Machine-learning estimates (not simulated directly)

Cs4Tb2U3Ag6Te14 (P-1), at 300 K
functional: ML-r²SCAN
isotope-pure lattice thermal conductivity (LTC): 0.48 W m-1 K-1

Hf2Zr3AlSi2N (C2/c)
functional: ML-r²SCAN
intrinsic resistivity at 300 K: 116 μΩ-cm

Sr2CaZn4Ge3 (P-4m2)
functional: ML-r²SCAN
plasma energy: 2.91 eV

Cu3Mo2O9 (P2_1/m)
functional: ML-HSE
ε(0): 7.9

Nb2VO6 (Pbcn), W incorporated on the Nb sublattice
functional: ML-HSE
remark: further charges may be stable
(+/0) CTL above the VBM: 1.29 eV

InxGa1−xSb (x = 0.1875)/InxAl1−xSb (x = 0.125) heterojunction on In0.625Al0.375Sb(001)
functional: ML-HSE06 with spin–orbit coupling
remark: this method failed a lab check
conduction band step from In0.1875Ga0.8125Sb to In0.125Al0.875Sb: 0.80 eV

amorphous SrO-Nb2O5 (molar ratio 87:13)
functional: ML-r2SCAN with HSE06's shift
remark: a learned potential made the glass; this method failed a lab check
estimated Tauc bandgap Eg: 4.45 eV

Ni72W20Mo8 glass
functional: ML-r²SCAN
remark: a learned potential made the glass
density: 12.04 g cm⁻³

YCu2/GaN(000-1) Schottky contact
functional: ML-r2SCAN with HSE06 band edges
remark: this method failed a lab check
ΦBn: 0.71 eV

SrHfO3/PbHf0.5Sn0.5O3 on BaSnO3(001)
functional: an ML model of a dielectric-dependent hybrid with spin–orbit coupling
remark: this method failed a lab check
conduction band step from SrHfO3 to PbHf0.5Sn0.5O3: -1.82 eV

amorphous SiO2-Ta2O5-SrO (molar ratio 67.5:22.7:9.8)
functional: ML-r²SCAN
remark: a learned potential made the glass
estimated band gap including tail states: 3.95 eV

largely disordered LaNb on ZrO2
functional: ML-r²SCAN
remark: a learned potential made the glass; this method failed a lab check
WF_eff: 3.51 eV